Compound & Symmetry & Functional & Polaron binding energy for holes [meV] \\
\hline
monoclinic Ca$_{4}$Gd$_{3}$Zn$_{2}$Ag$_{3}$S$_{12}$ & P2$_{1}$/c & ML-r2SCAN & 66 \\
monoclinic Pd(TaO$_{3}$)$_{2}$ & P2$_{1}$/c & ML-r2SCAN & 252 \\
CaYAgTe2Se & P-1 & ML-r2SCAN+rVV10 and r2SCAN & 24.5 \\
cubic ordered ZnTe$_{0.75}$S$_{0.25}$ & P$\bar{4}$3m & ML-r2SCAN+rVV10 and r2SCAN & 18.4 \\
tetragonal Cu$_{2}$CrSe$_{4}$ & I$\bar{4}$2m & ML-r2SCAN+rVV10 and r2SCAN & 3.0 \\
Sr2CaBi2 & Cmc21 & ML-r2SCAN+rVV10 and r2SCAN & 18.6 \\
monoclinic NbIn$_{2}$SbO$_{8}$ & P2$_{1}$ & ML-r2SCAN & 294 \\
Sr2In2S5 & P63mc & ML-r2SCAN+rVV10 and r2SCAN & 82 \\
triclinic Sr$_{4}$C$_{3}$O$_{10}$ & P1 & ML-r2SCAN & 395 \\
hexagonal Zn$_{2}$Ga$_{2}$S$_{5}$ & P6$_{3}$mc & ML-r2SCAN+rVV10 and r2SCAN & 51 \\
hexagonal ordered In$_{0.25}$Ga$_{0.75}$Se & P6$_{3}$mc & ML-r2SCAN+rVV10 and r2SCAN & 15.7 \\
cubic Tl$_{3}$NbS$_{4}$ & I$\bar{4}$3m & ML-r2SCAN+rVV10 and r2SCAN & 50 \\